Estimated by a model fitted to DFT

According to estimated HSE06, a complex of Se occupying one N site and C substituting for B at nearest-neighbour separation in cubic BN (remark: shallow levels aren't counted) has a +2/0 level, VBM-referenced of 3.48 eV.